Estimates, from a fitted model

Columns: ML-estimated energy gap [eV]; ML-estimated formation enthalpy [eV/atom]; ML-estimated Young's modulus [gigapascals]; ML-estimated Debye temperature Θ_D [K]; ML-estimated shear modulus μ [GPa]
TlHoSr$_{6}$Ge$_{3}$Se$_{14}$, 2.1, -1.47, 49.6, 209, 19.5
InZn$_{5}$NaTe$_{4}$Se$_{3}$, 1.8, -0.70, 47.5, 205, 17.8
Cd$_{2}$Te$_{2}$H$_{2}$O$_{5}$, 3.3, -1.04, 47.7, 226, 17.9
Ce$_{2}$I$_{3}$N, 2.7, -1.86, 38.1, 153, 14.8
triclinic H$_{2}$TeCr$_{2}$O$_{10}$ (P-1, no. 2), 2.1, -1.31, 34.2, 281, 13.7
Ca$_{0.97}$Hg$_{0.03}$Se, 4.0, -2.24, 82, 310, 34.5
K$_{0.2}$Cs$_{0.8}$V$_{4}$Ag$_{11}$O$_{16}$, 2.1, -1.28, 36.1, 205, 13.7
Ga$_{3}$K$_{3}$Ge$_{7}$Te$_{20}$, 1.0, -0.38, 27.3, 156, 10.6
Sr$_{3}$Bi$_{0.86}$Rh$_{0.2}$N$_{0.97}$O$_{0.05}$, 0.8, -1.00, 81, 248, 33.5
InCl3O9, 6.2, -0.34, 26.7, 228, 10.6
Rb2ReH9, 5.5, -0.24, 18.9, 204, 7.5
As$_{4}$GeSe$_{3}$, 1.1, -0.15, 41.1, 207, 16.9
Bi$_{0.96}$V$_{0.04}$P$_{3}$Pb$_{3}$O$_{12}$, 3.7, -2.04, 74, 288, 30.4
FeGa$_{2.77}$Al$_{0.23}$, 0.40, -0.21, 173, 400, 69
HgTl$_{2}$I$_{4}$, 2.4, -0.52, 16.0, 85.1, 6.0
ClKO$_{6}$P$_{4}$, 5.4, -1.99, 30.4, 286, 12.4
P-3m1 Mg2In2Se3O2, 2.2, -1.54, 67, 241, 25.8
As$_{0.2}$P$_{0.8}$RuS, 1.1, -0.63, 272, 550, 115
KYMoSe4, 1.2, -1.30, 36.5, 177, 14.3
ScPS, 1.0, -1.58, 155, 489, 64
Rb3Lu(AsS4)2, 2.3, -1.05, 24.4, 182, 9.8
AgTmZnS$_{3}$, 2.5, -1.32, 74, 253, 28.3
BiTlSeO, 0.60, -0.74, 51, 156, 20.0
MnSr$_{3}$O$_{5}$Br$_{2}$, 1.9, -2.54, 69, 283, 27.7